Learned estimates of DFT results for real and hypothetical materials

compound  space group  method  result
triclinic GeHg₅O₁₂Se₆Zn₁₂  P1  ML-DFT-r2SCAN  clamped-ion permittivity ε_∞ computed with the r2SCAN functional 6.58
triclinic C₆H₈ClNO₂  P1̄  ML-DFT-HSE06  electronic part of the relative permittivity (ε_el) 2.78
triclinic C₂CuO₁₄Se₂Y₂  P1̄  ML-DFT-HSE06  electronic part of the relative permittivity (ε_el) 2.93
SrZn2O3  Pnma  ML-DFT-r2SCAN  clamped-ion permittivity ε_∞ computed with the r2SCAN functional 3.95
orthorhombic FISn  P2₁2₁2₁  ML-DFT-r2SCAN  clamped-ion permittivity ε_∞ computed with the r2SCAN functional 4.81
cubic GaNiV  F4̄3m  ML-DFT-r2SCAN  electronic part of the relative permittivity (ε_el) 31.7
NaTiF4  Pbcn  ML-DFT-HSE06  electronic part of the relative permittivity (ε_el) 2.09
tetragonal Ba₂O₄Ti  I4/mmm  ML-DFT-r2SCAN  clamped-ion permittivity ε_∞ computed with the r2SCAN functional 4.81
monoclinic O₅TiZn₃  Pc  ML-PBEsol+U  electronic part of the relative permittivity (ε_el) 5.02
cubic Al₃IK₄O₁₂Si₃  P4̄3n  ML-DFT-r2SCAN  electronic part of the relative permittivity (ε_el) 2.36
orthorhombic H₂Mg₂MnO₁₀VZn₂  Pnma  ML-DFT-HSE06  electronic part of the relative permittivity (ε_el) 3.48
tetragonal Bi₂HfO₄S  P4/mmm  ML-DFT-HSE06  electronic part of the relative permittivity (ε_el) 6.96
orthorhombic As₄CdSr₄Zn  Pmmn  ML-DFT-r2SCAN  clamped-ion permittivity ε_∞ computed with the r2SCAN functional 9.0
FrCuPaS3  Cmcm  ML-DFT-r2SCAN  electronic part of the relative permittivity (ε_el) 5.74
cubic HoLiTe₂  Fd3̄m  ML-DFT-r2SCAN  clamped-ion permittivity ε_∞ computed with the r2SCAN functional 7.53
rhombohedral Ba₂Hf₇O₁₆  R3̄  ML-DFT-r2SCAN  electronic part of the relative permittivity (ε_el) 4.36
RbFe2S3  Cmcm  ML-DFT-HSE06  electronic part of the relative permittivity (ε_el) 5.17
tetragonal BaLa₃O₁₃Y₅  P4₂/m  ML-DFT-r2SCAN  clamped-ion permittivity ε_∞ computed with the r2SCAN functional 4.10
orthorhombic C₃₃Co₃Ge₂Li₃Si₂₈  Pna2₁  ML-DFT-r2SCAN  clamped-ion permittivity ε_∞ computed with the r2SCAN functional 7.88
cubic Cs₂O  Fm3̄m  ML-DFT-HSE06  electronic part of the relative permittivity (ε_el) 3.55
trigonal MoSSe₃W  P3m1  ML-DFT-r2SCAN  clamped-ion permittivity ε_∞ computed with the r2SCAN functional 12.3
LaAuSe2  Pbcm  ML-r2SCAN and r2SCAN+rVV10  electronic part of the relative permittivity (ε_el) 9.7
orthorhombic B₂KO₆Ta  Pmn2₁  ML-DFT-HSE06  electronic part of the relative permittivity (ε_el) 2.93
cubic AlFeRhTi  F4̄3m  ML-DFT-r2SCAN  electronic part of the relative permittivity (ε_el) 31.7